Calculated results with some random noise added

1. alpha-Al2O3 (R-3c), Ga at a site normally held by Al next to substitutional Si on the Al site: approximate HSE06 (remark: some electrons of Ga_Al–Si_Al(-3) may be the host's own) transition level above valence band (-1/-3) 7.09 eV
2. monoclinic ZrO2 (P21/c), complex of one Hf atom in place of a host Zr atom and the Ga_Zr substitutional defect at nearest-neighbour separation: approximate HSE06 energy of the 0/-1 transition above the valence band top 0.63 eV
3. silicon, substitutional N on the Si sublattice beside an In atom occupying a Si site: approximate HSE06 (remark: at or just beyond a band edge in HSE06) ε(0/-1) referenced to the valence band edge 1.25 eV
4. SiGe, ordered as zinc blende (the real alloy is random), As_Si-V_Si pair: approximate HSE06 (remark: As_Si–v_Si(+1) can rearrange into a lower defect; As_Si–v_Si(0) can rearrange into a lower defect) transition level above valence band (+1/0) -0.31 eV